ScCaO₂F (P2₁/m, No. 11) (evaluated at temperature T = 300 K) was studied in ML-r2SCAN, where its constant-volume heat capacity equals 2.46 MJ/(m³ K).

MnAlO₅P (P2₁/c, No. 14) (evaluated at temperature T = 300 K) was studied in ML-r2SCAN+U, where its constant-volume heat capacity equals 2.06 MJ/(m³ K).

Fe₃Li₄TeO₄F₁₁ (I4̄, No. 82) (evaluated at temperature T = 300 K) was studied in ML-r2SCAN+U, where its constant-volume heat capacity equals 2.94 MJ/(m³ K).

Within ML-r2SCAN, BaSm2MgTiO7 (P4/mbm) (at 300 K) is found to have a constant-volume heat capacity of 2.57 MJ/(m³ K).